{"compound": "bilayer InSbSe4", "method": "ML-r2SCAN+rVV10", "remark": "this method failed a lab check", "work of separation [J/m²]": 0.28}
{"compound": "Pt(001) bonded to PbO(001)", "method": "ML-r2SCAN+rVV10 with HSE06 band edges", "electron barrier [eV]": 0.9}
{"compound": "In0.375Al0.625Sb/CdTe heterostructure, coherently strained to (001)-oriented Zn0.1875Mg0.8125Se0.25Te0.75", "method": "ML-HSE06+SOC", "remark": "this method failed a lab check", "hole barrier from the first layer into the second [eV]": 0.4}
{"compound": "amorphous Si44Hf37Y19 oxide", "method": "ML-r2SCAN+rVV10", "remark": "a learned potential made the glass", "density [g/cm³]": 5.4}
{"compound": "Pb2Se3O8", "space_group": "C2/m", "method": "ML-r2SCANh", "remark": "without LO-TO splitting", "highest zone-center phonon frequency [cm-1]": 841}
{"compound": "Zr5RuSb3", "space_group": "P63/mcm", "method": "ML-r2SCAN, quasi-harmonic to first order", "mean linear thermal expansion at 300 K by r2SCAN [10⁻⁶/K]": 10}
{"compound": "melt-quenched amorphous aluminum silicon lanthanum oxide (Si/(Al+Si+La) = 0.17, La/(Al+Si+La) = 0.1)", "method": "ML-r2SCAN", "remark": "a learned potential made the glass", "predicted gap with tail states [eV]": 4.2}
{"compound": "K2ZrS4", "space_group": "Pbca", "method": "ML-r2SCAN+rVV10", "hole mass [m_e]": 2.3}
{"compound": "Mg2V2O7", "space_group": "P21/c", "system": "substitutional Si on the vanadium site (Si(V))", "method": "ML-r2SCAN with HSE06 band edges", "remark": "further charges may be stable", "transition level above valence band (0/-1) [eV]": 1.9}
{"compound": "Be37Si5P26", "space_group": "C222", "system": "P vacancy defect (VP)", "method": "ML-r2SCAN with HSE06 band edges", "remark": "further charges may be stable", "transition level above valence band (+1/0) [eV]": 0.8}
{"compound": "Cd contact to AlGaSb2(110)", "method": "ML-r2SCAN", "interface energy [J/m²]": 0.5}
{"compound": "Dy3CuGeSe7", "space_group": "P63", "system": "substitutional Pb on the Ge site (PbGe)", "method": "ML-r2SCAN with HSE06 band edges", "remark": "further charges may be stable; 4f levels left out", "transition level above valence band (+1/0) [eV]": 0.3}
{"compound": "Ba2V2FeSn2F14", "space_group": "P-1", "method": "ML-r2SCAN+U", "formation energy [eV/atom]": -3.1}
{"compound": "Sr2FeSi3", "space_group": "Fmmm", "method": "ML-r2SCAN", "shear modulus [GPa]": 47}
{"compound": "a-Sr0.7Mg0.3O in contact with 4H-SiC", "method": "ML-r2SCAN with hybrid band edges", "remark": "a learned potential made the glass; this method failed a lab check", "electron barrier [eV]": -0.4}
{"compound": "bilayer GaNH3Br3", "method": "ML-r2SCAN+rVV10", "remark": "this method failed a lab check", "work of separation [J/m²]": 0.23}
{"compound": "ZrRhGa", "space_group": "P63/mmc", "system": "neutral Ga vacancy, Ga-rich", "method": "ML-r2SCAN", "formation energy [eV]": 2.3}
{"compound": "Zr2NiAs", "space_group": "Amm2", "system": "neutral As vacancy defect (VAs), μ_As at the As-rich limit", "method": "ML-r2SCAN", "formation energy [eV]": 4.4}
{"compound": "TaNO", "space_group": "R-3m", "system": "(0001) surface, from the bulk band edges", "method": "ML-HSE06", "ionization energy [eV]": 8.2}
{"compound": "Bi4O5Br2", "space_group": "P21", "method": "ML-r2SCAN", "formation energy [eV/atom]": -1.2}
{"compound": "ErWO4F", "space_group": "C2/m", "system": "W on Er's site", "method": "ML-r2SCAN with HSE06 band edges", "remark": "further charges may be stable; 4f levels left out", "transition level above valence band (+1/0) [eV]": 3.8}
{"compound": "TaNb4Ge4", "space_group": "I4/m", "system": "(100) surface plane", "method": "ML-PBEsol", "work function [eV]": 4.2}
{"compound": "melt-quenched amorphous As-S-Ge (37 at.% S and 20 at.% Ge, balance As)", "method": "ML-HSE06", "remark": "a learned potential made the glass", "predicted gap without tail states [eV]": 2.1}
{"compound": "YRh2 contact to AlN(0001)", "method": "ML-r2SCAN with HSE06 band edges", "remark": "this method failed a lab check", "electron barrier [eV]": 3.1}
{"compound": "a-Y0.7Si0.3O1.65 in contact with 4H-SiC", "method": "ML-r2SCAN with hybrid band edges", "remark": "a learned potential made the glass; this method failed a lab check", "electron barrier [eV]": 1.0}
{"compound": "ML WSi2N4 on a NiSi2(111) electrode", "method": "ML-r2SCAN+rVV10", "unrelaxed work of separation [J/m²]": 0.3}
{"compound": "Zn3Al4N6", "space_group": "P-3m1", "system": "(0001) surface plane", "method": "ML-r2SCAN", "ionization energy [eV]": 3.8}
{"compound": "amorphous Si93Mg7 oxynitride with 38% N", "method": "ML-r2SCAN with HSE06's shift", "remark": "a learned potential made the glass; this method failed a lab check", "predicted Tauc gap [eV]": 5.3}
{"compound": "I4/mmm Sr4As2O(101)/Fm-3m MgSe(100) stack", "method": "ML-r2SCAN+rVV10", "remark": "this method failed a lab check", "work of separation [J/m²]": 0.7}
{"compound": "melt-quenched amorphous niobium tungsten lanthanum germanium oxide (W/(Nb+W+La+Ge) = 0.28, La/(Nb+W+La+Ge) = 0.2, Ge/(Nb+W+La+Ge) = 0.12)", "method": "ML-r2SCAN+rVV10", "remark": "a learned potential made the glass", "Young's modulus [GPa]": 50}
{"compound": "C12H12Cl4N2O2Np", "space_group": "P-1", "method": "ML-r2SCAN+rVV10", "formation energy [eV/atom]": -0.5}
{"compound": "NbNi4Ag", "space_group": "F-43m", "method": "ML-r2SCAN", "formation energy [eV/atom]": -0.1}